Calculated results with some random noise added

Task: estimate the approximate HSE06 result for a nearest-neighbor pair of interstitial H and Cl replacing a Te atom in zinc-blende CdTe in F-43m.
Answer: energy lowering upon pairing, Cl_Te(+1) + H_i(-1) → Cl_Te–H_i(0) 1.31 eV

Task: estimate the approximate HSE06 result for a complex of Hf on the La sublattice and the Hf-on-La substitution at nearest-neighbour separation in hexagonal La2O3.
Answer: binding energy of the 0 complex 0.46 eV